# Machine-learning estimates (not calculations)

Sr6N3H2Br [Pmm2] by ML-r2SCAN shifted to the HSE06 gap => birefringence at long wavelengths 0.036
RaLa2F8 [C2/m] by ML-r2SCAN shifted to the HSE06 gap => birefringence at long wavelengths 0.0189
triclinic TiZrSr2O6 [P1, No. 1] by ML-r2SCAN shifted to the HSE06 gap => birefringence at long wavelengths 0.0146
triclinic Ru2Tl2Nb3Rb2I12Br8 [P-1, No. 2] by ML-r2SCAN+rVV10 shifted to the HSE06 gap => birefringence at long wavelengths 0.136
Ba2Ag2SbP [P-6m2] by ML-r2SCAN+rVV10 shifted to the HSE06 gap => birefringence at long wavelengths 0.60
tetragonal C6H4ClHgNO2 [P4/nmm, No. 129] by ML-r2SCAN+rVV10 shifted to the HSE06 gap => birefringence at long wavelengths 0.30
triclinic SnRhF6 [P-1, No. 2] by ML-r2SCAN shifted to the HSE06 gap => birefringence at long wavelengths 0.057
monoclinic AlScCa2O5 [C2, No. 5] by ML-r2SCAN+U shifted to the HSE06 gap => birefringence at long wavelengths 0.032
monoclinic ReC4O4Cl [P21/c, No. 14] by ML-r2SCAN shifted to the HSE06 gap => birefringence at long wavelengths 0.109
monoclinic PtPbLi4O6 [C2, No. 5] by ML-r2SCAN shifted to the HSE06 gap => birefringence at long wavelengths 0.134
Mg3Mn10Cd2Tc3Sn2O30 [R3] by ML-r2SCAN+U shifted to the HSE06 gap => birefringence at long wavelengths 0.097
rhombohedral NaBa3SbO6 [R-3c, No. 167] by ML-r2SCAN shifted to the HSE06 gap => birefringence at long wavelengths 0.0139